Neural-network predictions for real and hypothetical materials.

## BiSe6Y3 (Cmc21), at 300 K
ML-r2SCAN+rVV10 results
isotopically pure lattice thermal conductivity: 1.11 W/m-K

## AlInMgO4 (R3m), neutral vacancy on the In sublattice (VIn), In-rich
ML-r²SCAN results
formation energy E_f: 9.45 eV

## InxAl1−xAs (x = 0.5)/InxGa1−xSb (x = 0.1875) interface on InAs0.1875Sb0.8125(110)
ML-HSE06 + spin-orbit coupling results
remark: this method failed a lab check
conduction band discontinuity ΔE_c (positive if higher in In0.1875Ga0.8125Sb): 0.38 eV

## AcH2I (P-3m1), (10-12) slab
an ML model of the study of adsorption in HSE06 (starting from r2SCAN+rVV10's structures) results
E_ads of CO (HSE06): -0.28 eV

## Hf2Sc2O7 on top of GaSb
ML-r2SCAN with hybrid band edges results
remark: a learned potential made the glass; this method failed a lab check
electron tunneling barrier: 2.31 eV

## AgCd2GaS4(100) [Pmn21]/ZnO(0001)A [P63mc] junction
ML-r2SCAN+rVV10 with HSE06 band edges results
valence band discontinuity ΔE_v (positive if higher in AgCd2GaS4): 1.00 eV

## Pb2ZrTiO6(100) [I4mm] [perovskite (110)]/MnF2(100) [P42/mnm] stack
ML-r2SCAN+rVV10 results
remark: this method failed a lab check
interfacial work of separation: 1.53 J/m^2

## GdNbO4 (P2/c), at 300 K
ML-r²SCAN results
isotopically pure lattice thermal conductivity: 6.5 W/m-K

## AsCsGa3P3 (P1)
ML-r²SCAN results
r2SCAN high-frequency relative permittivity: 8.5

## Br8Cs2PbTl4 (P41)
ML-r2SCAN+rVV10 results
conduction-band effective mass: 0.72 m₀

## Ni6Se2Sn (I4mm)
ML-HSE06 results
estimated band gap E_g: 0.00 eV

## C2/m SrBi2O4(100) on Pnma SrSnO3(010), fit 4
ML-r2SCAN+rVV10 results
remark: this method failed a lab check
interfacial work of separation: 0.95 J/m^2